# Approximate values from a learned model (not first-principles results)

ML-r²SCAN+rVV10 run on C13H16O4 (space group #2) finished: predicted volume deformation potential of the minimum direct band gap = 1.00 eV
ML-r²SCAN run on V2MoO8 (space group #12) finished: predicted volume deformation potential of the minimum direct band gap = 0.09 eV
ML-r²SCAN+rVV10 run on AgAlTe2 (space group #115) finished: predicted volume deformation potential of the minimum direct band gap = -3.67 eV
ML-r²SCAN run on NaHfIO6 (space group #149) finished: predicted volume deformation potential of the minimum direct band gap = -0.86 eV
ML-r²SCAN+rVV10 run on PbF4 (space group I4/mmm) finished: predicted volume deformation potential of the minimum direct band gap = 0.30 eV
ML-r²SCAN+rVV10 run on B12H18 (space group #2) finished: predicted volume deformation potential of the minimum direct band gap = 1.41 eV
ML-r²SCAN+rVV10 run on BiAs3S6 (space group #11) finished: predicted volume deformation potential of the minimum direct band gap = -0.67 eV
ML-r²SCAN+rVV10 run on Ca4MnSe5 (space group I-4) finished: predicted volume deformation potential of the minimum direct band gap = 0.03 eV
ML-r²SCAN+U run on MnNiF5 (space group C2/c) finished: predicted volume deformation potential of the minimum direct band gap = 0.29 eV
ML-r²SCAN+rVV10 run on MgSb2Te4 (space group #166) finished: predicted volume deformation potential of the minimum direct band gap = 3.88 eV
ML-r²SCAN+rVV10 run on Y2CoS2BrCl4 (space group P-1) finished: predicted volume deformation potential of the minimum direct band gap = 0.64 eV
ML-r²SCAN run on BiCuMgS3 (space group P21/m) finished: predicted volume deformation potential of the minimum direct band gap = -2.52 eV